{"formula": "YBiHgS4", "sg": "C2/m", "xc": "ML-r2SCAN shifted to the HSE06 gap", "direct optical absorption coefficient α at λ = 589 nm [per μm]": 0.0}
{"formula": "ordered Sr0.625Ca0.375S", "sg": "R-3m", "xc": "ML-r2SCAN+rVV10", "transverse sound velocity [km s⁻¹]": 3.41}
{"formula": "Cu2 Ni2 Zn1", "sg": "C2/m", "xc": "ML-DFT-r2SCAN", "volume-normalised absorption cross-section of a small spherical particle in water over 700–1350 nm [μm²/μm³]": 5.08}
{"formula": "Al4 Au1 Te3", "sg": "Pmmm", "xc": "ML-DFT-r2SCAN", "D(EF) with spin-orbit interaction [per eV per atom]": 0.259}
{"formula": "Al1 Ga1 Mg1 Se1 Te3", "sg": "C2/m", "xc": "ML-r2SCAN+rVV10 and r2SCAN", "mean longitudinal optical phonon energy [meV]": 29.4}
{"formula": "NaCN2H", "sg": "Pbcm", "xc": "ML-r2SCAN shifted to the HSE06 gap", "birefringence in the long-wavelength limit": 0.39}
{"formula": "Cr1 F6 Na1 Rb2", "sg": "Fm-3m", "xc": "ML-r2SCAN+U", "energy span of the magnon dispersion [meV]": 0.177}
{"formula": "R-3m CdCl2(0001) on Pnma CaSnO3(010)", "xc": "ML-r2SCAN+rVV10", "interface dipole potential step ΔV [eV]": -0.56}
{"formula": "pentlandite-type Co8RuS8", "xc": "ML-DFT-r2SCAN", "remark": "probably metallic, and in good metals electrons carry most of the heat", "glass limit of κ_lat [W/(m·K)]": 1.31}
{"formula": "trigonal Mg3Sb2", "case": "Al replacing Mg (Al(Mg)), at the allowed chemical potentials that minimize its formation energy", "xc": "ML-r2SCAN+rVV10 with HSE06 band edges", "remark": "further charges may be stable", "formation energy at the VBM for charge state 0 [eV]": 0.63}
{"formula": "Ge1 Mg5 Ni6", "sg": "Immm", "xc": "ML-DFT-r2SCAN", "R(633 nm) [%]": 54.5}
{"formula": "ordered Cs4UTe3.75Se1.25", "sg": "P21", "xc": "ML-r2SCAN shifted to the HSE06 gap + SOC", "estimated excess of the optical onset over the energy gap [eV]": 0.027}